Surrogate-model predictions

Compound  Method  Remark  Work of separation [J/m²]
interface between Ta(110) and Y2O3(110) (bixbyite type)  ML-estimated r2SCAN+rVV10  this method failed a lab check: a work of adhesion's change between two substrates  1.8
Fm-3m TiN(100) on a Fm-3m BaO(100) substrate  ML-estimated r2SCAN+rVV10  this method failed a lab check: work of separation  0.8
Fm-3m Cu(111) on a Fm-3m RbI(100) substrate  ML-estimated r2SCAN+rVV10  this method failed a lab check: work of separation  0.4
P-3m1 Nd2O2Se(0001) on R-3m NaYS2(0001)  ML-estimated r2SCAN+rVV10  -  0.6
Fm-3m Au(110) on P63/mmc Ti2GaN(0001)  ML-estimated r2SCAN+rVV10  -  4.2
interface between Bi(0001) and Pd-terminated PdCoO2(0001) (delafossite type)  ML-estimated r2SCAN+rVV10  this method has passed no lab check, and failed one on pairs that react  2.6
Ibam Ti6Ge5(010) on a Pnma GeSe(001) substrate  ML-estimated r2SCAN+rVV10  this method failed a lab check: work of separation  1.4
Pnma MoGe2(101) on a P4/nmm BaHI(001) substrate  ML-estimated r2SCAN+rVV10  this method failed a lab check: work of separation  0.5
Pm-3m Ti3AlC(111) on an I41/amd YPO4(110) substrate  ML-estimated r2SCAN+rVV10  this method failed a lab check: work of separation  1.9
C2/m TiO(20-1) on a Cmcm SnSe(010) substrate  ML-estimated r2SCAN+rVV10  this method failed a lab check: work of separation  1.4
P21/c As2Se3(010) on a Pnnm CaCl2(010) substrate  ML-estimated r2SCAN+rVV10  -  0.3
Pm-3m NiAl(110) on P-3m1 CaMg2As2(10-11)  ML-estimated r2SCAN+rVV10  this method failed a lab check: work of separation  1
Fm-3m Au(100) on a R-3m Ba3V2O8(0001) substrate  ML-estimated r2SCAN+rVV10  this method failed a lab check: work of separation  0.5
P6/mmm ZrB2(10-11) on a Pnma PdSi(011) substrate  ML-estimated r2SCAN+rVV10  -  2.7
P63/mmc Ti2GaN(10-10) on a Fd-3m Si(110) substrate  ML-estimated r2SCAN+rVV10  this method failed a lab check: work of separation  1.7
P63mc Ru7B3(0001) on a C2/m Hf2Te(100) substrate  ML-estimated r2SCAN+rVV10  -  3.5